Learned estimates of DFT results for real and hypothetical materials (not calculations)

ML-HSE06 run on Ga2Hg2SbSe3 (space group I-42m) finished: estimated band gap = 0.00 eV
ML-r2SCAN run on YPd (space group Cmcm), (110) surface finished: vacuum work function = 3.17 eV
ML-r2SCAN+rVV10 with HSE06 band edges run on LaB₆(111) contact to MgPSe₃(0001) (remark: this method failed a lab check) finished: φ_Bn = 0.54 eV
ML-r2SCAN run on Hf₆Ni₇Ga₁₆ (space group #225), neutral gallium vacancy defect (Vac_Ga), Ga-rich limit finished: energy of formation = 0.68 eV
ML-HSE06 + SOC run on AlP/In₀.₈₁₂₅Ga₀.₁₈₇₅As₀.₀₆₂₅P₀.₉₃₇₅ interface on a (001) AlAs substrate (remark: this method failed a lab check) finished: valence-band offset (AlP minus In₀.₈₁₂₅Ga₀.₁₈₇₅As₀.₀₆₂₅P₀.₉₃₇₅) = -0.54 eV
ML-r2SCAN run on crystalline HfNbN2 on amorphous HfSiO4 (remark: a learned potential made the glass; this method failed a lab check) finished: effective gate work function φ_m,eff = 4.84 eV
ML-r2SCAN+rVV10 run on AuPo (space group #216) finished: shear modulus = 6.1 GPa
ML-RPBE run on Cr₃FePd₁₂(100) surface (space group #123) finished: RPBE ΔE_ads(*N) = -0.15 eV
ML-r2SCAN+rVV10 with HSE06 band edges run on HfC(100) contact to SrSiO₃(100) (remark: this method failed a lab check) finished: φ_Bn = 2.21 eV
ML-r2SCAN run on non-crystalline 54SiO₂–46TiO₂ (mol%) (remark: a learned potential made the glass) finished: low-frequency dielectric constant = 8.6
ML-r2SCAN run on Hf₅N₄O(101) surface (space group #12) finished: surface energy γ = 1.62 J/m^2
ML-r2SCAN run on Al₇Zn₈In₉Ga₂₁Rh₃(102) surface (space group #99) finished: vacuum work function = 4.20 eV